Machine-learning estimates for real and hypothetical materials (not simulated directly):

MgCr2Au6 (space group Pnnm), neutral Au vacancy, Au-rich
functional: ML-DFT-r2SCAN
formation energy: 0.98 eV

Ta$_{2}$Nb$_{3}$In (space group P4/mmm, tetragonal), neutral In vacancy, indium-rich environment
functional: ML-DFT-r2SCAN
formation energy: 2.69 eV

MgIr$_{3}$Te$_{7}$ (space group R$\bar{3}$c, rhombohedral), neutral Te vacancy, tellurium-rich environment
functional: ML-DFT-r2SCAN
formation energy: 1.94 eV

LuScBi$_{2}$O$_{8}$ (space group P$\bar{4}$2$_{1}$c, tetragonal), neutral Sc vacancy, scandium-rich environment
functional: ML-DFT-r2SCAN
formation energy: 13.81 eV

CuIn$_{5}$S$_{8}$ (space group P$\bar{4}$2m, tetragonal), neutral Cu vacancy, copper-rich environment
functional: ML-DFT-r2SCAN
formation energy: 0.98 eV

Mg$_{2}$TiO$_{4}$ (dimagnesium titanate) (space group P$\bar{3}$, trigonal), neutral Mg vacancy, magnesium-rich environment
functional: ML-DFT-r2SCAN
formation energy: 9.33 eV

BaAg$_{5}$ (space group P6/mmm, hexagonal), neutral Ba vacancy, barium-rich environment
functional: ML-DFT-r2SCAN
formation energy: 2.45 eV

AlHf$_{4}$N$_{5}$ (space group P3m1, trigonal), neutral N vacancy, nitrogen-rich environment
functional: ML-DFT-r2SCAN
formation energy: 3.29 eV

RbBiS$_{2}$ (space group P2$_{1}$/c, monoclinic), neutral S vacancy, sulfur-rich environment
functional: ML-r2SCAN+rVV10
formation energy: 1.80 eV

WSiS$_{4}$ (space group Cmm2, orthorhombic), neutral W vacancy, tungsten-rich environment
functional: ML-r2SCAN+rVV10
formation energy: 6.12 eV

monoclinic AlScLa2Se6 (space group P21/c, no. 14), neutral missing selenium atom, Se-rich
functional: ML-DFT-r2SCAN
formation energy: 3.49 eV

MoMnInC (space group P$\bar{3}$m1, trigonal), neutral In vacancy, indium-rich environment
functional: ML-DFT-r2SCAN
formation energy: 1.15 eV

AgCa$_{3}$Mn$_{4}$HSi$_{8}$O$_{23}$ (space group P1, triclinic), neutral Si vacancy, silicon-rich environment
functional: ML-r2SCAN+U
formation energy: 4.42 eV

Bi$_{5}$FeS$_{8}$ (space group C2, monoclinic), neutral S vacancy, sulfur-rich environment
functional: ML-r2SCAN+rVV10
formation energy: 1.58 eV

CaCu$_{2}$SnSe$_{4}$ (space group I$\bar{4}$, tetragonal), neutral Se vacancy, selenium-rich environment
functional: ML-r2SCAN+D4
formation energy: 1.77 eV

BaCuSi (space group Pnma, orthorhombic), neutral Si vacancy, silicon-rich environment
functional: ML-DFT-r2SCAN
formation energy: 1.30 eV

CsTlO (space group C2/m, monoclinic), neutral Cs vacancy, cesium-rich environment
functional: ML-DFT-r2SCAN
formation energy: 2.77 eV

Li$_{8}$HfTa$_{7}$O$_{24}$ (space group R3m, rhombohedral), neutral O vacancy, oxygen-rich environment
functional: ML-DFT-r2SCAN
formation energy: -0.07 eV

Sn4H4O2N2 (space group P-1), neutral Sn vacancy, Sn-rich
functional: ML-r2SCAN+rVV10
formation energy: 1.15 eV

K$_{3}$YSi$_{2}$S$_{7}$ (space group P6$_{3}$/mcm, hexagonal), neutral S vacancy, sulfur-rich environment
functional: ML-DFT-r2SCAN
formation energy: 2.84 eV

Ba$_{3}$Sc$_{3}$UBi$_{3}$O$_{21}$ (space group P2$_{1}$, monoclinic), neutral O vacancy, oxygen-rich environment
functional: ML-DFT-r2SCAN
formation energy: -0.24 eV

Sc2IrB6 (space group Pbam), neutral B vacancy, B-rich
functional: ML-DFT-r2SCAN
formation energy: 1.51 eV

BaPd2Si (space group P63/mmc), neutral Si vacancy, Si-rich
functional: ML-DFT-r2SCAN
formation energy: 2.30 eV

K$_{2}$Zn$_{2}$TeO$_{6}$ (space group C2/m, monoclinic), neutral O vacancy, oxygen-rich environment
functional: ML-DFT-r2SCAN
formation energy: 3.02 eV